Surrogate-model predictions for materials that may not exist:

cubic Hf$_2$ZrTe$_3$Os$_3$ (space group F-43m), at 300 K | ML-DFT (r2SCAN) | C$_V$: 1.89 MJ/(m³ K)
orthorhombic intermetallic V$_6$YCo$_5$ (space group Immm) | ML-DFT (r2SCAN) | ρλ: 21.1 ×10⁻¹⁶ Ω m²
Ba2Rh4SnAs3 (space group P-4m2) | ML-DFT (r2SCAN) | volume-normalised absorption cross-section of a small spherical particle in water over 400–700 nm: 24.1 μm²/μm³
Y8Ti2Bi6TeS4 (space group I4/mmm) | ML-rev-vdW-DF2 | net magnetic moment μ: 0.000 Bohr magnetons per atom